Crystal  Symmetry  Case  Method  κ_L [W/(m·K)]
ScGa2GeO6  C2/c  at 300 K  ML-r²SCAN+U  6.9
calcium metatantalate (CaTa2O6)  P4/mmm, No. 123  calculated at 300 K  ML-r2SCAN meta-GGA  7.0